Approximate values: calculated results with some random noise added.

For Zn in place of Ge or Si at the interface of Si0.5Ge0.5 on Si(110) (1.19×10¹⁴ per cm²) (remark: the alloy is an ordered stand-in), approximate HSE06 gives the E(Ge site, 2nd Si0.5Ge0.5 atomic layer) − E(main interface site) as about 0.0 eV.
Q: What is the approximate r2SCAN (VASP, unrelaxed, k points: 4, spin orbit: False) segregation energy E_seg from the bulk for Sn for Si in plane 3 (site 1, with 4 Si as neighbours) at a contact of amorphous Ti0.50Si0.50 on Si, sample 7? A: 0.06 eV.
Result for Zn substituting for Al, Ga or In at the In0.5Al0.5P/In0.5Ga0.5P(001) interface (sheet concentration of 1.55×10¹⁴ atoms/cm²), approximate HSE06 level, segregation energy from bulk In0.5Al0.5P: about -0.10 eV.
Going by approximate r2SCAN, the upper limit of the migration energy within the (0 1 0) plane for interstitial Ag (Ag_i) diffusion in polar orthorhombic HfO2 (neutral charge state, unpaired electrons: 1) should be 1.57 eV.
We report the approximate r2SCAN E_seg (from bulk Si) for the H interstitial at the interface between the Si layer and the underlying Si0.75Ge0.25(001) (sheet concentration of 0.83×10¹⁴ atoms/cm²) (remark: the alloy is an ordered stand-in) as about 0.0 eV.
The value we adopt for the approximate HSE06 + spin-orbit coupling segregation energy E_seg from the bulk of sample 21 of the a-Ti0.50(Si,Ge)0.50/Si0.5Ge0.5 contact stack with Sb-for-Si substitution at film site 5 (next to 7 Ti and 1 Ge) is about -1.41 eV.
